Approximate values from a learned model for materials that may not exist

Calculations on the neutral gallium vacancy (V_Ga) in LaPtGa2Si (lanthanum platinum gallium silicide) in No. 59 (in the gallium-rich limit) with ML-DFT (r2SCAN) yield an energy of formation of 1.4 eV. With ML-r2SCAN with HSE06 band edges, we obtain for Zr2Si deposited on InGaAs2(001) (remark: this method failed a lab check) a ΦBn of -0.1 eV. Calculations on the (20-1) facet of Ca5UN5 (calcium uranium nitride) in No. 12 with ML-DFT (r2SCAN) yield a valence band maximum below the vacuum level of 2.2 eV. With ML-r2SCAN with HSE06 band edges, we obtain for a platinum atom occupying a tin lattice site (Pt_Sn) in TiSn7O16 (titanium tin oxide) in No. 71 (remark: further charges may be stable) an acceptor level (0/−) above Ev of 3.4 eV.